Rough figures, taken from calculations and perturbed at random.

Density functional theory with approximate r2SCAN+rVV10 with HSE06 band edges puts the conduction-band offset (top layer minus the bottom layer) for 1L-PdSe<sub>2</sub>/1L-MoSe<sub>2</sub> at about -0.4 eV.
In approximate r²SCAN, the E(d = 3.08 Å) − E(nearest pair) for q = +1 (lowest found) associated with B on Al's site next to O on N's site in wurtzite AlN (P63mc) is about 0.6 eV.
Applied to substitutional Al on the Ga or In site at the In<sub>0.5</sub>Ga<sub>0.5</sub>As/InP(001) heterointerface (0.72×10¹⁴ per cm²), approximate r²SCAN gives the change in band lineup (In<sub>0.5</sub>Ga<sub>0.5</sub>As minus InP) as 0.01 eV.
If approximate r2SCAN+rVV10 with HSE06 band edges is used for the α-Mg<sub>3</sub>Sb<sub>2</sub>(0001)/orthorhombic SiS<sub>2</sub>(010) heterointerface, the resulting conduction-band offset (film minus the substrate) is -0.2 eV.
Our approximate HSE06 estimate of the E<sub>b</sub> (positive if bound) for neutral defects for the chlorine-yttrium pair (Cl<sub>O</sub>–Y<sub>Al</sub>) in α-alumina (#167) is about 0.3 eV.
The approximate HSE06 functional places the E<sub>b</sub> (positive if bound) for neutral defects for the chlorine-tin pair (Cl<sub>O</sub>–Sn<sub>Zn</sub>) in wurtzite zinc oxide at about -0.50 eV.
The value we adopt for the approximate HSE06 energy for Si-site substitution in the second Si<sub>0.75</sub>Ge<sub>0.25</sub> atomic layer with respect to the main interfacial site of a substitutional N impurity (Ge or Si site) at the Si<sub>0.75</sub>Ge<sub>0.25</sub>-on-Si(001) interface (1.69×10¹⁴ per cm²) (remark: another sort of site lies lower; the alloy is an ordered stand-in; a nearly equal site gives another shift) is 0.0 eV.
The approximate r²SCAN (1+/3+) charge transition level above the VBM for the fluorine-nitrogen pair (F<sub>O</sub>–N<sub>O</sub>) in cubic yttrium oxide (#206) is about 0.67 eV.
Approximate r²SCAN predicts the migration barrier in all three dimensions for vacancy-assisted diffusion of substitutional boron on gallium sites in zinc-blende gallium antimonide (q = -3) to be about 2.13 eV.
Approximate r²SCAN predicts the interface segregation energy with respect to a bulk-like site in In<sub>0.5</sub>Al<sub>0.5</sub>As for substitutional Zn on the Al or In site at the In<sub>0.5</sub>Al<sub>0.5</sub>As/InP(001) heterointerface (1.43×10¹⁴ per cm²) to be 0.0 eV.
For the arsenic-indium pair (As<sub>N</sub>–In<sub>Ga</sub>) in wurtzite gallium nitride (#186), the approximate r²SCAN E(d = 3.23 Å) − E(nearest pair) for q = 0 (lowest found) is about -0.47 eV.
Approximate HSE06 predicts the metastable (2−/1−) charge transition level above the VBM for the fluorine-fluorine pair (F<sub>O</sub>–F<sub>O</sub>) in tetragonal hafnium silicate (#141) (remark: the host may rearrange around F_O–F_O(-2)) to be about 6.4 eV.
Going by approximate HSE06, the (4−/2−) charge transition level above the VBM for the hafnium-silicon pair (Hf<sub>Al</sub>–Si<sub>Al</sub>) in alpha-alumina (remark: Hf_Al–Si_Al(-4) can rearrange into a lower defect; some electrons of Hf_Al–Si_Al(-4) may be the host's own) should be 7.87 eV.
The value we adopt for the approximate r²SCAN migration barrier in all three dimensions of Pd migration by the interstitial mechanism in GaP (F-43m, zinc-blende, charge 0) is about 0.35 eV.
